Surrogate-model predictions

Task: estimate the surrogate r2SCAN+rVV10 result for MoGe2 (001) (Pnma)/Mg (10-10) (P63/mmc).
Answer: W_sep 2.16 J/m²

Q: What does surrogate r2SCAN+rVV10 give for Ag3Sn (001) (Pmmn)/TiC (100) (Fm-3m)?
A: The W_sep is 1.59 J/m².

Task: estimate the surrogate r2SCAN+rVV10 result for Ti3B4 (001) (Immm)/AlGaN2 (010) (Pmc21) [wurtzite (10-10)] (remark: this method failed a lab check: work of separation).
Answer: W_sep 2.56 J/m²

Task: estimate the surrogate r2SCAN+rVV10 result for SrSe (100) (Fm-3m)/KCl (100) (Fm-3m).
Answer: W_sep 0.62 J/m²

Task: estimate the surrogate r2SCAN+rVV10 result for Cs2PbCl6 (110) (Fm-3m)/ZrS3 (001) (P21/m).
Answer: W_sep 0.17 J/m²

Task: estimate the surrogate r2SCAN+rVV10 result for GaN (110) (F-43m)/CoAl2O4 (110) (Fd-3m).
Answer: W_sep 2.03 J/m²

Q: What does surrogate r2SCAN+rVV10 give for WSi2 (110) (I4/mmm)/CaAg (001) (Cmcm)?
A: The W_sep is 2.15 J/m².

Q: What does surrogate r2SCAN+rVV10 give for Al (100) (Fm-3m)/Nb2Se (001) (C2/m)?
A: The W_sep is 1.32 J/m².

Q: What does surrogate r2SCAN+rVV10 give for a film of AgMg (110) on Mo2N (101) (anti-anatase structure) (remark: this method has passed no lab check, and failed one on pairs that react)?
A: The W_sep is 2.72 J/m².

Task: estimate the surrogate r2SCAN+rVV10 result for Ti2O (10-10) (P-3m1)/W (110) (Im-3m).
Answer: W_sep 5.32 J/m²

Task: estimate the surrogate r2SCAN+rVV10 result for PdCoO2 (0001) (R-3m)/Gd2BiO2 (101) (I4/mmm).
Answer: W_sep 3.82 J/m²

Q: What does surrogate r2SCAN+rVV10 give for Fd-3m LiZn(110) on R-3m B6As(10-11) (remark: this method failed a lab check: work of separation)?
A: The W_sep is 2.27 J/m².

Q: What does surrogate r2SCAN+rVV10 give for Er (0001) (P63/mmc)/PdSi (111) (Pnma)?
A: The W_sep is 3.52 J/m².

Q: What does surrogate r2SCAN+rVV10 give for R-3m PdCoO2(01-12) on R-3c NaNO3(11-20) (remark: this method failed a lab check: work of separation)?
A: The W_sep is 0.78 J/m².

Q: What does surrogate r2SCAN+rVV10 give for Fm-3m Ag(100) on Pna21 BiInO3(110) (remark: this method failed a lab check: work of separation)?
A: The W_sep is 0.72 J/m².

Task: estimate the surrogate r2SCAN+rVV10 result for TbZn (110) (Pm-3m)/Hf2Si (101) (I4/mcm).
Answer: W_sep 2.74 J/m²

Q: What does surrogate r2SCAN+rVV10 give for Ir2Si (010) (Pnma)/TaAs (103) (I41md)?
A: The W_sep is 2.73 J/m².

Task: estimate the surrogate r2SCAN+rVV10 result for a film of Cd (0001) on Ni2Si (101) (Co2Si structure) (remark: this method has passed no lab check, and failed one on pairs that react).
Answer: W_sep 2 J/m²

Q: What does surrogate r2SCAN+rVV10 give for TbHg (111) (Pm-3m)/TiAl (001) (P4/mmm)?
A: The W_sep is 3.03 J/m².

Task: estimate the surrogate r2SCAN+rVV10 result for P4/mmm NbIr(110) on I41/amd MoB(001).
Answer: W_sep 5.38 J/m²

Task: estimate the surrogate r2SCAN+rVV10 result for Ta5Si3 (211) (I4/mcm)/RbI (100) (Fm-3m) (remark: this method failed a lab check: work of separation).
Answer: W_sep 0.5 J/m²

Task: estimate the surrogate r2SCAN+rVV10 result for a film of V (110) on Ga2O3 (100) (β-gallia structure) (remark: this method failed a lab check: a work of adhesion's change between two substrates).
Answer: W_sep 2.46 J/m²

Task: estimate the surrogate r2SCAN+rVV10 result for ZnGa2O4 (111) (Fd-3m)/As2Te3 (100) (C2/m).
Answer: W_sep 0.8 J/m²

Task: estimate the surrogate r2SCAN+rVV10 result for TiGe2 (111) (Fddd)/NiS (11-20) (R3m).
Answer: W_sep 1.38 J/m²

Q: What does surrogate r2SCAN+rVV10 give for Ba3SnO (110) (Pm-3m)/NdGaO3 (100) (Pnma) (remark: this method failed a lab check: work of separation)?
A: The W_sep is 1.07 J/m².

Task: estimate the surrogate r2SCAN+rVV10 result for TaAs2 (10-1) (C2/m)/Ni (100) (Fm-3m).
Answer: W_sep 2.99 J/m²

Q: What does surrogate r2SCAN+rVV10 give for a film of V (110) on SiC (11−20) (4H structure) (remark: this method failed its lab check)?
A: The W_sep is 4.71 J/m².

Q: What does surrogate r2SCAN+rVV10 give for Ir4Si5 (001) (P21/m)/TaSb2 (001) (C2/m)?
A: The W_sep is 3.03 J/m².

Q: What does surrogate r2SCAN+rVV10 give for Mn5Ge3 (10-10) (P63/mcm)/LiZnN (100) (F-43m) (remark: this method failed a lab check: work of separation)?
A: The W_sep is 1.56 J/m².

Q: What does surrogate r2SCAN+rVV10 give for CrB (010) (Cmcm)/BaZnO2 (01-12) (P3121) (remark: this method failed a lab check: work of separation)?
A: The W_sep is 2 J/m².

Task: estimate the surrogate r2SCAN+rVV10 result for NdGa2 (10-12) (P6/mmm)/Sn (110) (I41/amd).
Answer: W_sep 1.89 J/m²

Q: What does surrogate r2SCAN+rVV10 give for RuB2 (001) (Pmmn)/Al2O3 (0001) (R-3c) (remark: this method failed a lab check: work of separation)?
A: The W_sep is 1.94 J/m².